Approximate values: calculated results with some random noise added.

With approximate r2SCAN (Ansatz, on VASP's structure, spin orbit: False), the electron barrier height shift for the P-for-Si substitution at plane 2, site 4 (4-fold coordinated by Si) in a-Pt0.50Si0.50-on-Si contact sample 2 is about -0.4 eV.
Modelling the Y–vacancy pair moving on the Hf sublattice in hafnium(IV) oxide (P21/c, monoclinic, -5 charge state) (remark: The guest and the vacancy have formal charges of one sign, so they may repel, and be kept together only by the definition) with approximate r2SCAN meta-GGA, one finds that the upper bound to the energy barrier for 2D migration in the (1 0 0) plane is 3.02 eV.
At the approximate r2SCAN+rVV10 level, the separation work for P63/mmc Pt2Si3(0001) on Pbam Ru5Si3(010) is 3.47 J/m².
The approximate r2SCAN+rVV10 with HSE06 band edges value of the CBO (WSeTe − MoSSe) for the 2D heterostructure WSeTe/MoSSe is about -0.1 eV.
The predicted Φ_Bn for Lu on H-terminated diamond(111) (remark: this method failed its lab check), using approximate r2SCAN with HSE06 band edges, is about 4.17 eV.
The approximate HSE06 hybrid DFT metastable charge-state transition level (+/0) referenced to the VBM for As on C's site next to P on C's site in C (Fd-3m) (remark: As_C–P_C(0) has rearranged away from the named sites; the host may rearrange around As_C–P_C(0)) is 2.00 eV.
